According to ML-r2SCAN with HSE06 band edges, the point defect C_{N} in luzonite-type In0.25Ga0.75N (remark: further charges may be stable) has a transition level above valence band (0/-1) of 0.93 eV.